# Output of a DFT surrogate for materials that may not exist

## Ba2Gd(CO3)2F3 [Pbcn]
ML-r²SCAN results
electron DOS effective mass: 37 mₑ

## trigonal CoF6MnZn [P-31c]
ML-r2SCAN+U results
electron DOS effective mass: 0.52 mₑ

## (C3H5OP2)(PO3) [Cc]
ML-r2SCAN+rVV10 results
electron DOS effective mass: 3.6 mₑ

## K4BaU3O12 [Im-3m]
ML-r²SCAN results
electron DOS effective mass: 26.5 mₑ

## trigonal O6OsSrTe [P312]
ML-r²SCAN results
electron DOS effective mass: 10.0 mₑ

## K3Rb3TiAg2GeO8 [P-1]
ML-r²SCAN results
electron DOS effective mass: 0.75 mₑ

## tetragonal BeO2Zn [I-42d]
ML-r²SCAN results
electron DOS effective mass: 0.37 mₑ

## TaAuO3 [P21/m]
ML-r2SCAN+U results
electron DOS effective mass: 2.00 mₑ

## orthorhombic BaFe3InO10Ti2 [Pmma]
ML-r2SCAN+U results
electron DOS effective mass: 3.2 mₑ

## monoclinic Co2GaH12N2O11P3 [Cc]
ML-r2SCAN+rVV10 results
electron DOS effective mass: 20.4 mₑ

## trigonal AgCdH5 [P-3m1]
ML-r²SCAN results
electron DOS effective mass: 0.79 mₑ

## CaFeSbS5 [C2/c]
ML-r2SCAN+U results
electron DOS effective mass: 1.57 mₑ

## orthorhombic HKO5Si2 [Pnma]
ML-r²SCAN results
electron DOS effective mass: 0.52 mₑ

## LiTlRe2O8 [P-3m1]
ML-r2SCAN+rVV10 results
electron DOS effective mass: 6.9 mₑ

## trigonal Bi6MgS14Si2 [P3]
ML-r²SCAN results
electron DOS effective mass: 1.08 mₑ

## CaFeNbO5 [C2/c]
ML-r2SCAN+U results
electron DOS effective mass: 3.8 mₑ

## triclinic AsMnO6Ti2 [P1]
ML-r2SCAN+U results
electron DOS effective mass: 5.0 mₑ

## Sr3(AsS4)2 [P21/c]
ML-r²SCAN results
electron DOS effective mass: 0.81 mₑ

## C4H8Cl3MnN [Cmc21]
ML-r2SCAN+rVV10 results
electron DOS effective mass: 11.1 mₑ

## monoclinic Ba3Br8Sn [C2/m]
ML-r2SCAN+rVV10 results
electron DOS effective mass: 1.62 mₑ

## orthorhombic AgBiCa2S4 [Fmm2]
ML-r²SCAN results
electron DOS effective mass: 0.42 mₑ

## monoclinic C15H17F2NO2 [P21]
ML-r2SCAN+rVV10 results
electron DOS effective mass: 7.5 mₑ

## orthorhombic C5H10ClNO [P212121]
ML-r2SCAN+rVV10 results
electron DOS effective mass: 7.2 mₑ

## triclinic Cu4Pb3S5SeSr [P-1]
ML-r2SCAN+rVV10 results
electron DOS effective mass: 0.54 mₑ

## Ba2ScPuO6 [Fm-3m]
ML-r2SCAN+U results
electron DOS effective mass: 22.6 mₑ

## monoclinic Cd2F7Ga [P21/c]
ML-r²SCAN results
electron DOS effective mass: 0.43 mₑ

## monoclinic C8H6I2Au2CuP4 [P21/c]
ML-r2SCAN+rVV10 results
electron DOS effective mass: 2.8 mₑ

## monoclinic Br8C15F3O2P [Cc]
ML-r2SCAN+rVV10 results
electron DOS effective mass: 5.5 mₑ

## rhombohedral F6MgRe [R-3]
ML-r2SCAN+U results
electron DOS effective mass: 20.7 mₑ

## monoclinic UMoO6 (uranyl molybdate) [P21/c]
ML-r²SCAN results
electron DOS effective mass: 20.1 mₑ

## orthorhombic H16N2OSi7 [P21212]
ML-r2SCAN+rVV10 results
electron DOS effective mass: 2.23 mₑ

## m-B12C2Mg
ML-r²SCAN results
electron DOS effective mass: 0.96 mₑ